Machine-learning estimates, not calculations

With ML-estimated r2SCAN+rVV10, we obtain for body-centered tetragonal In(101) on a cubic Mg₂Ge(110) substrate (remark: this method failed a lab check: work of separation) a work per unit area to separate the interface into two free surfaces of 1 J m-2.